Estimated by a model fitted to DFT

Calculations on the (Ge(Si)–S(C)) defect complex in 3C-SiC (F-43m) with ML-predicted HSE06 yield a pairing energy (positive = bound) for Ge(Si)^× + S(C)^•• → (Ge(Si)-S(C))^•• of -0.09 eV.

With ML-r2SCAN, we obtain for migration of the bromine interstitial in orthorhombic YF3 (q = +1) a migration barrier of 0.95 eV.

Calculations on the (In(Ca)–Mn(Ca)) defect complex in fluorite CaF2 with surrogate HSE06 yield a pairing energy (positive = bound) for In(Ca)^• + Mn(Ca)^• → (In(Ca)-Mn(Ca))^•• of -0.17 eV.

With ML-r2SCAN, we obtain for migration of the silicon interstitial in cuprite Cu2O (q = 0) a migration barrier of 0.66 eV.

Calculations on vacancy-mediated molybdenum diffusion on the zirconium sublattice in monoclinic ZrO2 (q = -2) with estimated r2SCAN yield a migration barrier of 3.07 eV.

With surrogate r2SCAN, we obtain for vacancy-mediated sodium diffusion on the nitrogen sublattice in WC-type TaN a migration barrier of 4.41 eV.

With ML-HSE06, we obtain for the (As(N)–F(N)) defect complex in Ga1 N1 (remark: shallow levels aren't counted) a (2+/0) transition level above the valence band of 2.37 eV.

With ML-predicted HSE06, we obtain for migration of the boron interstitial in Ga1 Sb1 (q = 0) a migration barrier of 0.74 eV.

With ML-predicted HSE06, we obtain for the (As(Ga)–Cd(Ga)) defect complex in As1 Ga1 (remark: shallow levels aren't counted) a (+/0) donor level above the valence band of 0.77 eV.

With estimated HSE06, we obtain for the (Cl(i)–Co(i)) defect complex in Si a pairing energy (positive = bound) for neutral defects of 0.93 eV.

Calculations on Pd migration by the interstitial mechanism in In2O3 (Ia-3) (bixbyite, charge +3) with surrogate r2SCAN yield a migration barrier of 1.37 eV.

With ML-HSE06, we obtain for N on O's site next to interstitial vanadium (V, which isn't a vacancy) in theta-Al2O3 (C2/m) a pairing energy (positive = bound) for N(O)^× + vanadium(i)^•• → (N(O)-vanadium(i))^•• of 0.55 eV.

Calculations on migration of the chromium interstitial in polar orthorhombic HfO2 (q = +6) with ML-r2SCAN yield a migration barrier of 2.3 eV.

With estimated HSE06, we obtain for the (Mo(B)–Cu(i)) defect complex in hexagonal BN a pairing energy (positive = bound) for Fermi energy at the conduction band edge of 1.35 eV.

With ML-predicted HSE06, we obtain for As on Se's site next to interstitial F in 2H-WSe2 (P63/mmc) (remark: shallow levels aren't counted) a (−/2−) double acceptor level above the valence band of 0.64 eV.

With surrogate HSE06, we obtain for the (Cd(Ga)–Sr(Ga)) defect complex in β-Ga2O3 a pairing energy (positive = bound) for Fermi energy at the conduction band edge of -0.41 eV.